A fitted model's guesses for known or invented materials

| compound | space group | case | functional | remark | result |
|---|---|---|---|---|---|
| monoclinic Ga$_2$SiO$_5$(10$\bar{1}$) surface | C2/m | from the bulk band edges | ML-HSE | - | EA 3.93 eV |
| monoclinic B$_4$GeO$_8$ | C2/m | chlorine interstitial | ML-r2SCAN, against HSE06's band edges | - | depth ΔE of the deepest defect level from the closer of E$_c$ and E$_v$ 2.88 eV |
| Ag2Bi2PdO6 | C2/m | - | ML-r²SCAN | - | band gap pressure coefficient -9 meV/GPa |
| orthorhombic Rb$_2$CdSn | Cmcm | - | ML-r²SCAN | - | hole mass parallel to the c-axis 1.25 mₑ |
| Ga4RhZn5 | I-4m2 | - | ML-r²SCAN | - | interband contribution to ε$_2$ at 0.5 eV 95 |
| ScIr$_2$/InAs(100) | - | - | ML-r2SCAN with HSE06 band edges | this method failed a lab check | E$_F$ − E$_v$ at the interface 0.76 eV |
| monoclinic Y$_4$Sc$_5$Zn | C2/m | - | ML-r²SCAN | - | Poisson ratio 0.245 |
| LaIn3O6 | Fdd2 | - | ML-r2SCAN+U | - | width of the largest phonon bandgap 11 cm^-1 |
| monoclinic PdIrF$_5$ | C2/c | - | ML-r²SCAN | - | bulk modulus 30 GPa |
| rhombohedral Ni$_2$Ti$_3$ | R$\bar{3}$m | - | ML-r²SCAN | - | worst-axis resistivity scaling figure of merit ρ$_0$ × λ 22.3 ×10⁻¹⁶ Ω m² |
| orthorhombic SrMgO$_2$ | Pnma | - | ML-r²SCAN | - | phonon free energy at 100 K 57.2 meV/atom |
| HfGeO4 | Cmcm | - | ML-HSE | - | estimated smallest direct band-gap energy E$_g$,dir 5.44 eV |
| NiLi3Ge2 | Ibam | - | ML-r²SCAN | - | T$_{vis}$ of a 10 nm film 51.4 % |
| monoclinic Lu$_6$Ge$_4$O$_{17}$ | P2/c | nitrogen substitutional on oxygen, defect formation energy minimized over growth conditions | ML-r2SCAN with HSE06 band edges | further charges may be stable | formation energy at the VBM for charge state 0 3.15 eV |
| monoclinic PdBaZn$_4$ | C2/m | - | ML-r²SCAN | - | worst-axis resistivity scaling figure of merit ρ$_0$ × λ 24.8 ×10⁻¹⁶ Ω m² |
| monoclinic Ca$_3$YNb$_2$As$_6$ | C2/m | - | ML-r²SCAN | - | ΔE$_f$ with SOC -1.14 eV/atom |